Surrogate-model predictions

Q: What does ML-predicted r2SCAN+rVV10 give for Au(100) [Fm-3m]/ZrIr3(100) [Pm-3m]?
A: The interfacial work of separation is 3.9 J m-2.

Task: estimate the ML-predicted r2SCAN+rVV10 result for TbTe(100) [Fm-3m]/B(11-20) [R-3m] (remark: this method failed a lab check: work of separation).
Answer: interfacial work of separation 1.8 J m-2

Q: What does ML-predicted r2SCAN+rVV10 give for PdTe(10-10) [P63/mmc]/Pd4S(100) [P-421c]?
A: The interfacial work of separation is 2.2 J m-2.

Q: What does ML-predicted r2SCAN+rVV10 give for K2MgH4(001) [I4/mmm]/MoSe2(0001) [P63/mmc]?
A: The interfacial work of separation is 0.3 J m-2.

Q: What does ML-predicted r2SCAN+rVV10 give for Fd-3m YNi2(110) on F-43m BN(110) (remark: this method failed a lab check: work of separation)?
A: The interfacial work of separation is 2.4 J m-2.

Task: estimate the ML-predicted r2SCAN+rVV10 result for GeO2(10-11) [P3121]/RuSb2(101) [Pnnm].
Answer: interfacial work of separation 1.8 J m-2

Q: What does ML-predicted r2SCAN+rVV10 give for TiSe2(0001) [P-3m1]/Li3N(10-10) [P6/mmm] (remark: this method failed a lab check: work of separation)?
A: The interfacial work of separation is 0.8 J m-2.

Q: What does ML-predicted r2SCAN+rVV10 give for GeO2(100) [P42/mnm]/WS2(0001) [P63/mmc]?
A: The interfacial work of separation is 0.3 J m-2.

Q: What does ML-predicted r2SCAN+rVV10 give for TmTl(111) [Pm-3m]/ScSe(100) [Fm-3m]?
A: The interfacial work of separation is 1.2 J m-2.

Task: estimate the ML-predicted r2SCAN+rVV10 result for Nb(110) [Im-3m]/BeTe(111)A [F-43m] (remark: this method failed a lab check: work of separation).
Answer: interfacial work of separation 2.1 J m-2

Task: estimate the ML-predicted r2SCAN+rVV10 result for NdCd(110) [Pm-3m]/BaWO4(112) [I41/a] (remark: this method failed a lab check: work of separation).
Answer: interfacial work of separation 0.9 J m-2

Task: estimate the ML-predicted r2SCAN+rVV10 result for TmIn3(100) [Pm-3m]/TaN(100) [Fm-3m].
Answer: interfacial work of separation 2.1 J m-2